Estimated by a model fitted to DFT

We ran ML-r2SCAN+rVV10 on BaPd(010)/V2AlC(0001) and found that its ideal work of separation is 1.69 J/m2.
We ran ML-r2SCAN+rVV10 on Pt2B(0001)/ZrTe(10-11) and found that its ideal work of separation is 3.17 J/m2.
When Fm-3m Ni(111) on I4/mmm Gd2BiO2(001) is calculated with ML-r2SCAN+rVV10, the ideal work of separation is 3.04 J/m2.
We ran ML-r2SCAN+rVV10 on TaC(100)/AgAlS2(110) (remark: this method failed a lab check: work of separation) and found that its ideal work of separation is 0.91 J/m2.
When ZrGe(001)/Ta2AlC(0001) is calculated with ML-r2SCAN+rVV10, the ideal work of separation is 3.99 J/m2.
We ran ML-r2SCAN+rVV10 on R-3m NaInSe2(10-14) on Pnma CsPbBr3(010) and found that its ideal work of separation is 0.5 J/m2.
When YB4(100)/Fe(110) is calculated with ML-r2SCAN+rVV10, the ideal work of separation is 2.64 J/m2.
When In(001)/Ba3GeO(010) is calculated with ML-r2SCAN+rVV10 (remark: this method failed a lab check: work of separation), the ideal work of separation is 1.03 J/m2.
When MnIr(112)/NiGe(101) is calculated with ML-r2SCAN+rVV10, the ideal work of separation is 3.63 J/m2.
We ran ML-r2SCAN+rVV10 on Fm-3m NaI(100) on F-43m GaN(111)A and found that its ideal work of separation is 0.61 J/m2.
We ran ML-r2SCAN+rVV10 on VP(10-10)/Cu2ZnGeTe4(100) (remark: this method failed a lab check: work of separation) and found that its ideal work of separation is 1.23 J/m2.
When YPt3(110)/Hf3Si2(110) is calculated with ML-r2SCAN+rVV10, the ideal work of separation is 5.68 J/m2.
We ran ML-r2SCAN+rVV10 on Y2C(0001)/t-ZrO2(100) (remark: this method failed a lab check: work of separation) and found that its ideal work of separation is 1.62 J/m2.
When Pm-3m LaZn(110) on P-3m1 MgCl2(0001) is calculated with ML-r2SCAN+rVV10 (remark: this method failed a lab check: work of separation), the ideal work of separation is 0.34 J/m2.
When Cu3Al(001)/GaPO4(0001) is calculated with ML-r2SCAN+rVV10 (remark: this method failed a lab check: work of separation), the ideal work of separation is 1.89 J/m2.
When ScGe(010)/Ag3AsS3(11-20) is calculated with ML-r2SCAN+rVV10 (remark: this method failed a lab check: work of separation), the ideal work of separation is 1.32 J/m2.
We ran ML-r2SCAN+rVV10 on hexagonal Co(10-10)/GaS(0001) (remark: this method failed a lab check: work of separation) and found that its ideal work of separation is 0.68 J/m2.
When Im-3m Ta(100) on P42/mnm MoO2(100) is calculated with ML-r2SCAN+rVV10, the ideal work of separation is 3.24 J/m2.
When Pnnm CrB4(101) on Cmce Bi2TeO6(010) is calculated with ML-r2SCAN+rVV10 (remark: this method failed a lab check: work of separation), the ideal work of separation is 2.9 J/m2.
When hexagonal BN(0001)/Ba2TiSi2O8(100) is calculated with ML-r2SCAN+rVV10, the ideal work of separation is 0.31 J/m2.
We ran ML-r2SCAN+rVV10 on KBr(001) (rock salt type) with a Pt(111) overlayer (remark: this method failed a lab check: a work of adhesion's change between two substrates) and found that its ideal work of separation is 0.61 J/m2.
When SnF3(100)/YCuS2(100) is calculated with ML-r2SCAN+rVV10, the ideal work of separation is 0.77 J/m2.
We ran ML-r2SCAN+rVV10 on Cu2GeTe3(101)/YIr2(100) and found that its ideal work of separation is 2.79 J/m2.
We ran ML-r2SCAN+rVV10 on hexagonal YSi2(10-10)/RbHoS2(11-20) (remark: this method failed a lab check: work of separation) and found that its ideal work of separation is 0.63 J/m2.